Estimates for ideal, clean interfaces

With ML-estimated r2SCAN+rVV10, we obtain for Mo3Ga(100)/Ta4AlC3(0001) an interfacial work of separation of 4.76 J/m².
With ML-estimated r2SCAN+rVV10, we obtain for YbIn(110)/In(101) an interfacial work of separation of 1.62 J/m².
Calculations on Cu2SnTe3(010)/W5Si3(101) with ML-estimated r2SCAN+rVV10 yield an interfacial work of separation of 2.02 J/m².
With ML-estimated r2SCAN+rVV10, we obtain for YNiBi(110)/Ca2PI(10-14) an interfacial work of separation of 0.72 J/m².
Calculations on P41212 SiO2(100) on I-42d CaGeN2(110) with ML-estimated r2SCAN+rVV10 yield an interfacial work of separation of 2.32 J/m².
With ML-estimated r2SCAN+rVV10, we obtain for Pmmn Cu3Al(001) on P4/mmm TiAl(001) an interfacial work of separation of 3.83 J/m².
Calculations on TaB(001)/SrZnO2(001) with ML-estimated r2SCAN+rVV10 (remark: this method failed a lab check: work of separation) yield an interfacial work of separation of 2.69 J/m².
Calculations on NbGe2(10-10)/TbZn(110) with ML-estimated r2SCAN+rVV10 yield an interfacial work of separation of 2.88 J/m².
Calculations on Fm-3m K2SiF6(110) on Fd-3m Mg2GeO4(110) with ML-estimated r2SCAN+rVV10 yield an interfacial work of separation of 1.26 J/m².
Calculations on Cr3C2(101)/HfH2(101) with ML-estimated r2SCAN+rVV10 yield an interfacial work of separation of 3.42 J/m².
Calculations on Ta2C(0001)/InTaO4(110) with ML-estimated r2SCAN+rVV10 (remark: this method failed a lab check: work of separation) yield an interfacial work of separation of 2.72 J/m².
With ML-estimated r2SCAN+rVV10, we obtain for TiB(210)/CaS(100) (remark: this method failed a lab check: work of separation) an interfacial work of separation of 1.19 J/m².
With ML-estimated r2SCAN+rVV10, we obtain for NbTe4(111)/NbSe2(0001) an interfacial work of separation of 0.35 J/m².
Calculations on K2O(110)/SiC2N4(110) with ML-estimated r2SCAN+rVV10 yield an interfacial work of separation of 0.87 J/m².
Calculations on Pm-3n Mo3Si(100) on Fm-3m Ba2MgWO6(110) with ML-estimated r2SCAN+rVV10 (remark: this method failed a lab check: work of separation) yield an interfacial work of separation of 1.38 J/m².
With ML-estimated r2SCAN+rVV10, we obtain for ZrS(001)/AcH2(111) an interfacial work of separation of 1.05 J/m².